Sn₂BaSb₂ in R-3m, rhombohedral by ML-r²SCAN+rVV10 -> reflectance at 650 nm 50.3 %
PtCu₅Zn₅Na₅ in R3m, rhombohedral by ML-DFT-r2SCAN -> reflectance at 650 nm 76.8 %
GaRhNiV in I-4m2, tetragonal by ML-DFT-r2SCAN -> reflectance at 650 nm 55.6 %
Al₅Ra₆ in C2/m, monoclinic by ML-DFT-r2SCAN -> reflectance at 650 nm 49.9 %
GaPdAl₂ in Fmmm, orthorhombic by ML-DFT-r2SCAN -> reflectance at 650 nm 66.6 %
InPt₄Pr in F-43m, cubic by ML-DFT-r2SCAN -> reflectance at 650 nm 55.1 %
PdPuSe3 in Pnma by ML-DFT-r2SCAN -> reflectance at 650 nm 41.3 %
Pd₂Ga₃Cd₃Al₄Mn in C2/m, monoclinic by ML-DFT-r2SCAN -> reflectance at 650 nm 65.0 %
Cu₂Pt₂Y in I4/mmm, tetragonal by ML-DFT-r2SCAN -> reflectance at 650 nm 53.9 %
Ga5Zn7In in Imm2 by ML-DFT-r2SCAN -> reflectance at 650 nm 87.0 %
Cu3AlSn2 in I4/mmm by ML-DFT-r2SCAN -> reflectance at 650 nm 75.7 %
RuMnV₂ in P4/mmm, tetragonal by ML-DFT-r2SCAN -> reflectance at 650 nm 56.4 %